Formula  Space group  System  Theory  Result
Sc-Ti-Mo-Ru compound Sc4Ti3Mo3Ru2  Pmma, #51  -  ML-DFT (r2SCAN)  formation energy from the elements -0.23 eV atom⁻¹
SrAs2O6(001)  P2_1/c, #14  from the bulk band edges  ML-DFT (r2SCAN)  IP 7.09 eV
La-Au compound La2Au  I4/mmm, #139  -  ML-hybrid DFT (HSE06)  estimated bandgap energy 0.00 eV
Al2CS  Pm  -  ML-DFT (r2SCAN)  mh 0.91 m₀